Machine-learning estimates, not calculations

| Compound | Symmetry | System | Theory | Remark | Result |
|---|---|---|---|---|---|
| monoclinic HfO2 | - | Mn(i)–N(i) pair | estimated HSE | - | binding energy (positive if they attract) (Mn_i(+2) + N_i(+2) → Mn_i–N_i(+4)) -0.08 eV |
| BN | F-43m | Sb on B's site next to interstitial H | estimated HSE | - | binding energy (positive if they attract) (Sb_B(+2) + H_i(+1) → Sb_B–H_i(+3)) -1.11 eV |
| quartz (SiO2) | P3221 | K(i)–Li(i) pair | ML-predicted HSE | shallow levels aren't counted | transition level above valence band (+2/0) 5.03 eV |
| C | Fd-3m | Sn(C)–Mn(i) pair | ML-estimated HSE | shallow levels aren't counted | transition level above valence band (+2/+1) 1.76 eV |
| diamond cubic Si | Fd-3m | P(Si)–Li(i) pair | ML-estimated HSE | - | binding energy (positive if they attract) (P_Si(+1) + Li_i(+1) + 2 e⁻ → P_Si–Li_i(0)) -0.01 eV |
| baddeleyite (ZrO2) | - | Mg(Zr)–Zr(i) pair | ML-HSE | shallow levels aren't counted | transition level below conduction band (0/-1) 0.39 eV |
| theta-Al2O3 | - | Ca(Al)–Sr(Al) pair | estimated HSE | shallow levels aren't counted | transition level above valence band (+1/0) 0.74 eV |
| wurtzite GaN | P63mc | Ag(Ga)–Be(Ga) pair | ML-predicted HSE | - | binding energy (positive if they attract) (Ag_Ga(0) + Be_Ga(0) → Ag_Ga–Be_Ga(0)) 0.71 eV |
| 4H-SiC | - | B(Si)–Cl(i) pair | estimated HSE | - | binding energy (positive if they attract) (B_Si(0) + Cl_i(+1) → B_Si–Cl_i(+1)) 1.59 eV |
| 2H-AlN | - | K(Al)–P(Al) pair | estimated HSE | - | binding energy (positive if they attract) (between neutral defects) 6.95 eV |
| Ge | Fd-3m | Au migration by the interstitial mechanism, diamond-cubic, charge +1 | ML-predicted r²SCAN | - | migration barrier 0.18 eV |
| ZB GaAs | - | Cl(As)–Cr(i) pair | ML-estimated HSE | shallow levels aren't counted | transition level above valence band (+1/0) 0.88 eV |